Surrogate-model predictions

cubic Nb3Pt(110)/tetragonal CuGaS2(110)
functional: ML-r2SCAN+rVV10
remark: this method failed a lab check: work of separation
interfacial work of separation: 2.9 J/m^2

cubic LaNi2(111)/rhombohedral Bi3Se4(0001)
functional: ML-r2SCAN+rVV10
interfacial work of separation: 2.13 J/m^2

cubic Mo3Ga(110)/CsCl-type HoRh(110)
functional: ML-r2SCAN+rVV10
interfacial work of separation: 3.81 J/m^2

cubic ZrRh3(100)/tetragonal Ba2HfS4(001)
functional: ML-r2SCAN+rVV10
remark: this method failed a lab check: work of separation
interfacial work of separation: 1.67 J/m^2